Estimates for ideal, clean interfaces

MnIr(112) on a RbCl(110) substrate
functional: ML-estimated r²SCAN+rVV10
remark: this method failed a lab check: work of separation
W_sep: 0.7 J m⁻²

CoSi₂(111) on a BaF₂(111) substrate
functional: ML-estimated r²SCAN+rVV10
remark: this method failed a lab check: work of separation
W_sep: 0.7 J m⁻²

Pm-3m Ni3Si(100) on R-3m HgIn(11-20)
functional: ML-estimated r²SCAN+rVV10
W_sep: 2.8 J m⁻²

V₂AlC(101̄0) on a CrO₂(110) substrate
functional: ML-estimated r²SCAN+rVV10
W_sep: 2.8 J m⁻²